AgScTiS4 (Imma) by ML-r2SCAN => VB1–VB2 splitting 0.017 eV
Li6O(PO4)F (F-43m) by ML-r2SCAN => VB1–VB2 splitting 0.000 eV
beta-GeBr4 by ML-r2SCAN+rVV10 => VB1–VB2 splitting 0.002 eV
Y3InPo2Te6 (R3) by ML-r2SCAN+rVV10 => VB1–VB2 splitting 0.499 eV
H11C6NO4 (Cmm2) by ML-r2SCAN => VB1–VB2 splitting 0.004 eV
C20H11ClF2S2 (P-1) by ML-r2SCAN+rVV10 => VB1–VB2 splitting 0.133 eV
C6H16AuSrF4N4 (C2/c) by ML-r2SCAN+rVV10 => VB1–VB2 splitting 0.072 eV
Ce2Nd2TeSe5 (C2) by ML-r2SCAN+rVV10 => VB1–VB2 splitting 0.089 eV
RbCsSeF6 (P312) by ML-r2SCAN => VB1–VB2 splitting 2.164 eV
RbGeIO6 (P312) by ML-r2SCAN => VB1–VB2 splitting 0.009 eV
Li8IrO6 (R-3) by ML-r2SCAN => VB1–VB2 splitting 0.085 eV
TlCdPS4 (P2_1/m) by ML-r2SCAN+rVV10 => VB1–VB2 splitting 0.038 eV
Al2PoSe2 (I4_1md) by ML-r2SCAN+rVV10 => VB1–VB2 splitting 0.009 eV
YSc3Ti2O14 (Pccn) by ML-r2SCAN+rVV10 => VB1–VB2 splitting 0.000 eV
Rb2HfP2O6 (C2/m) by ML-r2SCAN => VB1–VB2 splitting 0.896 eV
Cd2BrF3 (Pmm2) by ML-r2SCAN+rVV10 => VB1–VB2 splitting 0.269 eV
Rb2Zr6O13 (C2/m) by ML-r2SCAN => VB1–VB2 splitting 0.008 eV
KLiY2Te4 (P2/m) by ML-r2SCAN+rVV10 => VB1–VB2 splitting 0.003 eV
C6H6LaNO8Se (P-1) by ML-r2SCAN+rVV10 => VB1–VB2 splitting 0.032 eV
FrSrVS4 (P2_1/m) by ML-r2SCAN+rVV10 => VB1–VB2 splitting 0.026 eV
Cs2Li6V2W3N8O38 (I-4) by ML-r2SCAN => VB1–VB2 splitting 0.000 eV
Ba2YAlS5 (Cmc21) by ML-r2SCAN+rVV10 => VB1–VB2 splitting 0.002 eV
Li3Ag6Ru2RhCl18 (P-1) by ML-r2SCAN+rVV10 => VB1–VB2 splitting 0.051 eV
HfSn2O6 (I4/mmm) by ML-r2SCAN+rVV10 => VB1–VB2 splitting 0.214 eV
Al2TiO5 (C2/c) by ML-r2SCAN => VB1–VB2 splitting 0.044 eV
ordered Cs0.75Rb2.25MgI1.25Cl3.75 (P1) by ML-r2SCAN+rVV10 => VB1–VB2 splitting 0.010 eV
SrAgSBr (R-3m) by ML-r2SCAN+rVV10 => VB1–VB2 splitting 0.000 eV
Ge18H15N3O4 (P-1) by ML-r2SCAN+rVV10 => VB1–VB2 splitting 0.072 eV
MnH4Ge(HPO4)F (Pnma) by ML-r2SCAN+rVV10 => VB1–VB2 splitting 0.000 eV
CsAuBr4 (P21/c) by ML-r2SCAN+rVV10 => VB1–VB2 splitting 0.002 eV
ordered Ba0.75Ca0.25Al2O4 (I-42d) by ML-r2SCAN => VB1–VB2 splitting 0.001 eV
Zn3MgPa2O9 (P-3m1) by ML-r2SCAN => VB1–VB2 splitting 0.032 eV